Neural-network predictions for known or invented materials.

Q: What does ML-r2SCAN give for Lu6Be3TeO14 (#4)?
A: The ΔEf is -3.23 eV atom⁻¹.

Task: estimate the ML-r2SCAN result for CsScAg2Cd2 (#194).
Answer: ΔEf -0.12 eV atom⁻¹

Q: What does ML-HSE06 give for Cu2ZnGeSeS3 (#1)?
A: The ΔEf is -0.56 eV atom⁻¹.

Q: What does ML-r2SCAN give for caesium pentaborate (#14)?
A: The ΔEf is -2.60 eV atom⁻¹.